# Predictions of a model fitted to DFT for known or invented materials

ML-r²SCAN run on Fe5B6Bi in Cmmm finished: daylight through a 10 nm film = 22 %
ML-r²SCAN run on MnGa2Si3PtW27 in C2, No. 5 finished: daylight through a 10 nm film = 16 %
ML-r²SCAN run on Ga11Ti in I4_1/amd, No. 141 finished: daylight through a 10 nm film = 8.4 %
ML-r²SCAN run on Ga3Lu in P6_3/mmc, No. 194 finished: daylight through a 10 nm film = 11 %
ML-r²SCAN run on PtGa5Ti2 in Pbam, No. 55 finished: daylight through a 10 nm film = 20 %
ML-r²SCAN run on RhNi2W3 in P4/mmm, No. 123 finished: daylight through a 10 nm film = 15 %
ML-r²SCAN run on FeMoN in P3m1 finished: daylight through a 10 nm film = 18 %
ML-r²SCAN run on IrLuBa2S6 in Fm-3m, No. 225 finished: daylight through a 10 nm film = 65 %
ML-r²SCAN run on MoTa6N7 in P-6, No. 174 finished: daylight through a 10 nm film = 23 %
ML-r²SCAN run on Ba2AgZn6Ga in C2/m finished: daylight through a 10 nm film = 25 %
ML-r²SCAN run on Mn3WZn2 in P4/mmm, No. 123 finished: daylight through a 10 nm film = 19 %
ML-r²SCAN run on Ag3Pt2Ba4 in Imm2, No. 44 finished: daylight through a 10 nm film = 41 %
ML-r²SCAN run on MnZr2N in R-3m finished: daylight through a 10 nm film = 26 %
ML-r²SCAN run on GaTiPt2 in P6_3/mmc, No. 194 finished: daylight through a 10 nm film = 19 %
ML-r²SCAN run on Ni2BaSb2 in I4/mmm, No. 139 finished: daylight through a 10 nm film = 48 %
ML-r²SCAN run on Ru2AgAlSc8 in P4/mmm, No. 123 finished: daylight through a 10 nm film = 30 %
ML-r²SCAN run on AgY2Ge in P2_1/m, No. 11 finished: daylight through a 10 nm film = 33 %
ML-r²SCAN run on LiLaNi6H9Ir in P-31m, No. 162 finished: daylight through a 10 nm film = 35 %
ML-r²SCAN run on Y5Ga2Sb in P-62m finished: daylight through a 10 nm film = 36 %
ML-r²SCAN run on W6Ga3Al4Mg4Sr2 in R-3, No. 148 finished: daylight through a 10 nm film = 20 %
ML-r²SCAN run on ZnSrP2 in Pnma, No. 62 finished: daylight through a 10 nm film = 55 %
ML-r²SCAN run on Ga2La2Mg in P6/mmm, No. 191 finished: daylight through a 10 nm film = 21 %
ML-r²SCAN run on AlGaPtFe in P4mm, No. 99 finished: daylight through a 10 nm film = 29 %
ML-r²SCAN run on Na3AgPt4Sr2 in P-4m2, No. 115 finished: daylight through a 10 nm film = 36 %
ML-r²SCAN run on MgPdLi4 in F-43m finished: daylight through a 10 nm film = 56 %
ML-r²SCAN run on In2AgCuMg2Sc2 in P-4m2, No. 115 finished: daylight through a 10 nm film = 32 %
ML-r²SCAN run on Ga3Ca4 in R-3m finished: daylight through a 10 nm film = 30 %
ML-r²SCAN run on Pd2AgCe2 in C2/c, No. 15 finished: daylight through a 10 nm film = 32 %
ML-r²SCAN run on Cu3IrTi8 in P4/mmm, No. 123 finished: daylight through a 10 nm film = 17 %
ML-r²SCAN run on SnMgAg2 in P4/mmm, No. 123 finished: daylight through a 10 nm film = 16 %
ML-r2SCAN+rVV10 run on InAgBaAs2 in I-4m2, No. 119 finished: daylight through a 10 nm film = 33 %
ML-r²SCAN run on Cu3Zr2O5 in Ibam, No. 72 finished: daylight through a 10 nm film = 70 %